Values estimated by a neural network (not simulated directly).

Calculations on rhombohedral sodium silver aluminum fluoride (Na11AgAl4F24) (space group R3, #146) with ML-r²SCAN yield a Debye temperature from the mean lattice vibrational frequency of 544 K.

With ML-r²SCAN, we obtain for monoclinic ordered PdSe0.5S1.5 (space group P21, #4) a Debye temperature from the mean lattice vibrational frequency of 414 K.

With ML-r²SCAN, we obtain for monoclinic Ag2MnGeS4 (space group Pc, #7) a Debye temperature from the mean lattice vibrational frequency of 355 K.

With ML-r²SCAN, we obtain for orthorhombic ordered Sc0.375Al0.125In0.5N (space group Pnnm, #58) a Debye temperature from the mean lattice vibrational frequency of 681 K.

Calculations on TbSO4 (space group I4122) with ML-r2SCAN+U yield a Debye temperature from the mean lattice vibrational frequency of 874 K.

Calculations on cubic intermetallic NbRh (space group Fd-3m, #227) with ML-r²SCAN yield a Debye temperature from the mean lattice vibrational frequency of 289 K.

Calculations on orthorhombic titanium niobium silicide (Ti3Nb3Si2) (space group Cmmm, #65) with ML-r²SCAN yield a Debye temperature from the mean lattice vibrational frequency of 418 K.

Calculations on Dy2ZnAl8O16 (space group P21/c) with ML-r²SCAN yield a Debye temperature from the mean lattice vibrational frequency of 865 K.

With ML-r²SCAN, we obtain for cubic nickel gallium boride (Ni21GaB20) (space group Pm-3m, #221) a Debye temperature from the mean lattice vibrational frequency of 726 K.

With ML-r²SCAN, we obtain for Be5(AsO4)3Cl (space group P63/m) a Debye temperature from the mean lattice vibrational frequency of 978 K.

Calculations on cubic Zn2CuGeO6 (space group Fm-3m, #225) with ML-r2SCAN+U yield a Debye temperature from the mean lattice vibrational frequency of 668 K.

Calculations on orthorhombic intermetallic Hf3Rh5 (space group Pbam, #55) with ML-r²SCAN yield a Debye temperature from the mean lattice vibrational frequency of 264 K.

Calculations on AlSbTe3 (space group P21/m) with ML-r2SCAN+rVV10 yield a Debye temperature from the mean lattice vibrational frequency of 239 K.

Calculations on trigonal chromium vanadium oxide (Cr4V2O9) (space group P-3c1, #165) with ML-r2SCAN+U yield a Debye temperature from the mean lattice vibrational frequency of 777 K.

With ML-r2SCAN+rVV10, we obtain for tetragonal BaCaSbF (space group P4/nmm, #129) a Debye temperature from the mean lattice vibrational frequency of 271 K.

Calculations on RaCa6Zn3PtSe9 (space group C2/m) with ML-r2SCAN+rVV10 yield a Debye temperature from the mean lattice vibrational frequency of 265 K.

With ML-r²SCAN, we obtain for trigonal Ba2TlGaFe4O11 (space group P321, #150) a Debye temperature from the mean lattice vibrational frequency of 611 K.

With ML-r2SCAN+U, we obtain for rhombohedral TiV(PO4)2 (space group R3, #146) a Debye temperature from the mean lattice vibrational frequency of 950 K.

With ML-r²SCAN, we obtain for hexagonal calcium aluminum nitride (Ca3AlN3) (space group P63/m, #176) a Debye temperature from the mean lattice vibrational frequency of 651 K.

With ML-r²SCAN, we obtain for AgHoS2 (space group R-3m) a Debye temperature from the mean lattice vibrational frequency of 305 K.

With ML-r²SCAN, we obtain for Nb2AlTe4As (space group P21/c) a Debye temperature from the mean lattice vibrational frequency of 300 K.

With ML-r2SCAN+rVV10, we obtain for monoclinic C14H10N4S2 (space group P21/c, #14) a Debye temperature from the mean lattice vibrational frequency of 2025 K.

With ML-r²SCAN, we obtain for wurtzite-stannite Cu2MnSiSe4 a Debye temperature from the mean lattice vibrational frequency of 328 K.

With ML-r2SCAN+rVV10, we obtain for tetragonal YCaO2F (space group P4mm, #99) a Debye temperature from the mean lattice vibrational frequency of 560 K.